Surrogate-model predictions

Fm-3m VH2(110) on P63/mmc Co(0001)
functional: ML-r2SCAN+rVV10
separation work: 3.58 J/m2

P63/mmc Ru(10-11) on I41/a CaWO4(001)
functional: ML-r2SCAN+rVV10
remark: this method failed a lab check: work of separation
separation work: 1.37 J/m2

Li (111) [Im$\bar{3}$m] grown on MgTi$_{2}$O$_{5}$ (001) [Cmcm]
functional: ML-r2SCAN+rVV10
remark: this method failed a lab check: work of separation
separation work: 1.91 J/m2

PrMg$_{2}$ (111) [Fd$\bar{3}$m] grown on Lu (0001) [P6$_{3}$/mmc]
functional: ML-r2SCAN+rVV10
separation work: 2.15 J/m2

Pm-3m Sr3SnO(100) on P6/mmm ScB2(11-20)
functional: ML-r2SCAN+rVV10
separation work: 1.79 J/m2

N-ended ε-Fe2N-structured Ta$_{2}$N (0001)/Ag (111) interface
functional: ML-r2SCAN+rVV10
remark: this method has passed no lab check, and failed one on pairs that react
ideal work of separation (W$_{sep}$): 1.34 J/m2

I41md TaAs(103) on P4/mmm CoPt(101)
functional: ML-r2SCAN+rVV10
separation work: 2.8 J/m2

Pm-3m LuMg(110) on R-3m RbLuO2(0001)
functional: ML-r2SCAN+rVV10
remark: this method failed a lab check: work of separation
separation work: 0.28 J/m2

NbTe$_{4}$ (110) [P4/mcc] grown on AuZn (110) [Pm$\bar{3}$m]
functional: ML-r2SCAN+rVV10
separation work: 0.78 J/m2

LiPb (01$\bar{1}$2) [R$\bar{3}$m] grown on ZnO$_{2}$H$_{2}$ (001) [P2$_{1}$2$_{1}$2$_{1}$]
functional: ML-r2SCAN+rVV10
remark: this method failed a lab check: work of separation
separation work: 1.13 J/m2

P63/mmc Zr(10-10) on Pmc21 AlGaN2(110) [wurtzite (10-10)]
functional: ML-r2SCAN+rVV10
remark: this method failed a lab check: work of separation
separation work: 3.74 J/m2

SrNbO$_{3}$ (100) [Pnma] grown on Nb$_{3}$B$_{4}$ (001) [Immm]
functional: ML-r2SCAN+rVV10
separation work: 2.94 J/m2

RbCl (100) [Fm$\bar{3}$m] grown on GaN (100) [F$\bar{4}$3m]
functional: ML-r2SCAN+rVV10
separation work: 1.03 J/m2

NbN (100) [Fm$\bar{3}$m] grown on MgB$_{7}$ (001) [Imma]
functional: ML-r2SCAN+rVV10
remark: this method failed a lab check: work of separation
separation work: 2.23 J/m2

TaSb$_{2}$ (20$\bar{1}$) [C2/m] grown on Mo (110) [Im$\bar{3}$m]
functional: ML-r2SCAN+rVV10
separation work: 2.93 J/m2

TiGe$_{2}$ (001) [Fddd] grown on Ba$_{3}$As$_{2}$O$_{8}$ (0001) [R$\bar{3}$m]
functional: ML-r2SCAN+rVV10
remark: this method failed a lab check: work of separation
separation work: 0.48 J/m2

Pm-3m NbIr3(110) on Cmcm YGe3(010)
functional: ML-r2SCAN+rVV10
separation work: 4.86 J/m2

SrMg$_{2}$As$_{2}$ (0001) [P$\bar{3}$m1] grown on YI$_{3}$ (0001) [R$\bar{3}$]
functional: ML-r2SCAN+rVV10
separation work: 0.27 J/m2

MgPd (110) [Pm$\bar{3}$m] grown on Ni$_{3}$C (10$\bar{1}$4) [R$\bar{3}$c]
functional: ML-r2SCAN+rVV10
separation work: 2.93 J/m2

Fm-3m ScSe(100) on Im-3m Fe(110)
functional: ML-r2SCAN+rVV10
separation work: 2.14 J/m2

F-43m ZnS(110) on Cmc21 Zn2PN3(100)
functional: ML-r2SCAN+rVV10
separation work: 0.66 J/m2

Ti$_{3}$Ge (101) [I$\bar{4}$] grown on Nb$_{5}$Ge$_{3}$ (101) [I4/mcm]
functional: ML-r2SCAN+rVV10
separation work: 4.22 J/m2

Ag (110) [Fm$\bar{3}$m] grown on InBi (102) [P4/nmm]
functional: ML-r2SCAN+rVV10
separation work: 1.3 J/m2

Pnnm RuSb2(010) on P63mc AlN(10-10)
functional: ML-r2SCAN+rVV10
separation work: 1.29 J/m2